Surrogate-model predictions

rocksalt MgO, (As$_{\mathrm{O}}$ + S$_{\mathrm{O}}$) complex
functional: ML-predicted HSE06 hybrid DFT
binding energy (positive if they attract) (As_O(+2) + S_O(0) → As_O–S_O(+2)): 1.22 eV

zincblende Si$_{0.5}$Ge$_{0.5}$, (P$_{\mathrm{Ge}}$ + K$_{\mathrm{i}}$) complex, ordered alloy phase
functional: ML-predicted HSE06 hybrid DFT
binding energy (positive if they attract) (between neutral defects): 0.27 eV

diamond cubic Si (Fd-3m), O on Si's site next to interstitial Na
functional: ML-estimated HSE06 hybrid DFT
binding energy (positive if they attract) (O_Si(-1) + Na_i(+1) → O_Si–Na_i(0)): 1.33 eV

anatase (TiO$_{2}$), (Cl$_{\mathrm{O}}$ + In$_{\mathrm{Ti}}$) complex
functional: surrogate HSE06 hybrid DFT
binding energy (positive if they attract) (Fermi level at mid-gap): 0.27 eV